Estimated by a model fitted to DFT

[ML-predicted HSE06] θ-Al2O3 (space group C2/m), interstitial potassium atom paired with the oxygen self-interstitial (remark: shallow levels aren't counted): transition level below conduction band (+2/+1) = 6.23 eV
[surrogate HSE06] Ge, substitutional sulfur atom paired with an interstitial oxygen atom (remark: shallow levels aren't counted): transition level below conduction band (+1/0) = 0.45 eV
[ML-HSE06] monoclinic HfO2 (space group P21/c), Nb on Hf's site next to interstitial Be (remark: shallow levels aren't counted): transition level below conduction band (+1/-1) = 0.98 eV
[surrogate HSE06] monoclinic ZrO2 (space group P21/c), Ga on Zr's site next to P on O's site (remark: shallow levels aren't counted): transition level below conduction band (+6/+4) = 3.91 eV